Machine-learning estimates, not calculations

1. silicon, substitutional iodine paired with an interstitial chlorine atom: ML-HSE binding energy (isolated defects minus complex) for I_Si (q = +1) + Clᵢ (q = +1) -> (I_Si-Clᵢ) (q = +2) 0.81 eV
2. 4H-SiC in P63mc, Zr on Si's site next to interstitial H: estimated HSE (remark: shallow levels aren't counted) (+/-) thermodynamic transition level above the valence band edge 1.86 eV
3. gallium antimonide, beryllium diffusing interstitially, 2+ charge state: ML-estimated HSE migration barrier 0.6 eV
4. zircon-type hafnium silicate, tungsten incorporated on the hafnium sublattice paired with the silicon vacancy: ML-estimated HSE (remark: shallow levels aren't counted) (5-/6-) thermodynamic transition level below the conduction band edge 0.11 eV
5. orthorhombic hafnium oxide in Pca2₁, no. 29, arsenic incorporated on the hafnium sublattice paired with lanthanum incorporated on the hafnium sublattice: ML-predicted HSE binding energy (isolated defects minus complex) for Fermi level at the host's own trapped hole's level 0.46 eV
6. α-alumina, sodium incorporated on the aluminum sublattice paired with silicon incorporated on the aluminum sublattice: ML-HSE binding energy (isolated defects minus complex) for neutral pair from neutral constituents 7.29 eV
7. CuAu-I ordered InGaAs2 in P-4m2, Mg on In's site next to Te on As's site, an ordered alloy: ML-estimated HSE binding energy (isolated defects minus complex) for Fermi level at the conduction band minimum 0.43 eV
8. cubic yttrium oxide, iron incorporated on the yttrium sublattice paired with the yttrium vacancy: ML-HSE binding energy (isolated defects minus complex) for neutral pair from neutral constituents 0.8 eV
9. monoclinic zirconia in P2₁/c, no. 14, interstitial hydrogen atom paired with an interstitial potassium atom: ML-HSE (remark: shallow levels aren't counted) (2+/0) thermodynamic transition level above the valence band edge 3.74 eV
10. aluminum nitride, oxygen incorporated on the nitrogen sublattice paired with tin incorporated on the aluminum sublattice: estimated HSE (remark: shallow levels aren't counted) (0/2-) thermodynamic transition level above the valence band edge 5.26 eV
11. zinc-blende InP in F-43m, As on In's site next to Li on In's site: estimated HSE (remark: shallow levels aren't counted) acceptor ionization energy (0/-) 1.15 eV
12. 2H-WS2 in P63/mmc, La on W's site next to Y on W's site: ML-predicted HSE binding energy (isolated defects minus complex) for La_W (q = -1) + Y_W (q = -1) -> (La_W-Y_W) (q = -2) 0.08 eV
13. β-silicon nitride, carbon incorporated on the silicon sublattice paired with an interstitial potassium atom: ML-predicted HSE binding energy (isolated defects minus complex) for Fermi level in the middle of the gap 0.77 eV
14. In2O3 in Ia-3, Se migration by the interstitial mechanism, bixbyite, charge 0: ML-predicted r²SCAN migration barrier 1.22 eV
15. C in Fd-3m, As on C's site next to interstitial N: ML-estimated HSE (remark: shallow levels aren't counted) donor ionization energy (+/0) 3.51 eV
16. Si2N2O in Cmc21, K on Si's site next to interstitial C: surrogate HSE (remark: shallow levels aren't counted) (-/2-) thermodynamic transition level above the valence band edge 3.18 eV